According to ML-r2SCAN, tetragonal sodium copper indium telluride NaCuIn2Te4 [I-4, No. 82] has a static dielectric constant of 11.6.
At the ML-r²SCAN+U and HSE06 level, triclinic terbium cobalt chromium oxide Tb4CoCr3O12 [P-1, No. 2] shows a static dielectric constant of 15.7.
At the ML-r²SCAN and r²SCAN+rVV10 level, trigonal PtSe2 (platinum diselenide) [P-3m1, No. 164] shows a static dielectric constant of 21.1.
According to ML-r²SCAN+U and HSE06, orthorhombic CoAsO4 [Imma, No. 74] has a static dielectric constant of 7.8.
According to ML-r²SCAN+U and HSE06, orthorhombic BiRe2O2(PO4) [Cmcm, No. 63] has a static dielectric constant of 19.9.
According to ML-r2SCAN, orthorhombic KTeF5 (potassium pentafluorotellurate) [Pbcm, No. 57] has a static dielectric constant of 5.74.
According to ML-r²SCAN+rVV10 and HSE06, cubic lithium silver iridium fluoride LiAgIr4F24 [Fd-3m, No. 227] has a static dielectric constant of 4.90.
According to ML-PBEsol+U, orthorhombic ordered Na0.5Li0.5TeO4 [Pmc2_1, No. 26] has a static dielectric constant of 12.9.
According to ML-r2SCAN, monoclinic CsBe2P3O10 [C2/c, No. 15] has a static dielectric constant of 5.29.
At the ML-r²SCAN and r²SCAN+rVV10 level, Cs2NaTbI6 [Fm-3m] shows a static dielectric constant of 7.7.
According to ML-r2SCAN, Ca2Ti3SnGe4N12 [I41md] has a static dielectric constant of 28.4.
According to ML-r²SCAN, with HSE06's ε∞, tetragonal Bi2O2Se (bismuth oxyselenide) [I4/mmm, No. 139] has a static dielectric constant of 128.